Machine-learning estimates for possibly hypothetical materials.

| compound | method | grain-boundary segregation free energy ΔG_seg [eV] |
|---|---|---|
| Au-doped Pt at 400 K | ML-r²SCAN | -0.19 |
| V-doped Al at 600 K | ML-r²SCAN | -0.22 |
| N-doped Cu at 900 K | ML-r²SCAN | -0.56 |
| Hf-doped Co at 700 K | ML-r²SCAN | -0.76 |
| Hf-doped Ni at 400 K | ML-r²SCAN | -0.91 |
| B-doped Ni at 600 K | ML-r²SCAN | -1.62 |
| Tc in Mo at 450 K | ML-r²SCAN | -0.42 |
| S in Ti at 500 K | ML-r²SCAN | -0.51 |